Every entry in this file is a machine-learned estimate of what the listed functional would return, not a calculated or measured result. Some random noise has been added.

With ML-predicted HSE06 hybrid DFT, the cluster binding energy (isolated neutral vacancy and dopants minus the neutral cluster) for a vacancy decorated with two B and one Si on adjacent substitutional sites in diamond-cubic Ge (Fd-3m) is -0.03 eV.
For the interface segregation energy (referenced to the dopant inside the semiconductor, negative if the best interface site attracts it) for an extra cobalt atom between lattice sites at the junction of a-Tb2O3 and Si(001) (remark: an idealized interface; a learned potential made the glass), the ML-predicted r2SCAN meta-GGA value is -1.5 eV.
Question: For chlorine at an interstitial site at the boundary between Ge(111) and a film of Hf3Si2 (remark: an idealized interface), what is the segregation energy (dopant energy at the best interface site minus that inside the semiconductor) in ML-predicted r2SCAN meta-GGA? Answer: -3.8 eV.
Checked the ML-predicted r2SCAN meta-GGA interface segregation energy for the RhSi/Si(110) heterointerface hosting a single gold interstitial (remark: an idealized interface) and got about -2.4 eV.
Note that the ML-predicted r2SCAN meta-GGA interface segregation energy (referenced to the dopant inside the semiconductor, negative if the best interface site attracts it) for one palladium atom in an interstitial position where Be meets SiGe(001) (remark: an idealized interface) is about -1.9 eV.
The ML-predicted HSE06 hybrid DFT data give the complex binding energy (isolated defects minus complex) for neutral pair from neutral constituents for C at an interstitial site paired with vanadium at an interstitial site in α-tin(II) oxide as about 0.7 eV.
Our ML-predicted HSE06 hybrid DFT estimate of the Eb (neutral defects, positive means attraction) for a selenium atom occupying an oxygen lattice site next to a silicon atom occupying an oxygen lattice site (Se_{O}–Si_{O}) in cubic yttrium(III) oxide (Ia-3) is -0.3 eV.
Entry for carbon on the oxygen site next to vanadium on the germanium site in rutile germanium dioxide: ML-predicted HSE06 hybrid DFT binding energy of the complex for neutral pair from neutral constituents (positive = bound) = 1.8 eV.
For a complex of a vanadium substitutional and a Ru substitutional in diamond cubic Si (Fd-3m, No. 227), the binding energy (neutral defects, isolated defects minus complex) expected from ML-predicted HSE06 hybrid DFT is about 2.3 eV.
Based on ML-predicted HSE06 hybrid DFT, the binding energy of the complex for neutral pair from neutral constituents (positive = bound) for Cr on Al's site next to Ga on La's site in rhombohedral LaAlO3 (R-3c) is estimated at about 0.18 eV.
The association energy for neutral defects (positive = bound) that ML-predicted HSE06 hybrid DFT assigns to the (Ga_Zr–F_O) defect complex in monoclinic zirconia is 4.77 eV.
The entry for vanadium at an interstitial site paired with substitutional Bi on the Si site in zinc-blende Si₀.₅Ge₀.₅ (modeled as an ordered alloy) records the ML-predicted HSE06 hybrid DFT association energy (neutral defects, positive = bound) as 0.01 eV.
In the ML-predicted HSE06 hybrid DFT description of a vacancy left by a missing Mo atom and an adsorbed ruthenium atom on neighbouring sites in 1L MoS2, the defect binding energy (pair and separate parts all uncharged, positive means bound) is 6.0 eV.
Modelling Sn(100) on lithium niobate-structured LiNbO3(11-20) with sulfur at 2.4 atoms per nm² trapped beneath the film (remark: not checked against measurements) with ML-predicted r2SCAN meta-GGA, one finds that the work of separation after relaxation is about 0.39 J/m².
When the (Ca(Si)–Pd(Ge)) defect complex in zinc-blende Si0.5Ge0.5 (F-43m, cubic, ordered mixed crystal) is treated with ML-predicted HSE06 hybrid DFT, the binding energy of the complex (positive = bound) for neutral defects is 2.08 eV.
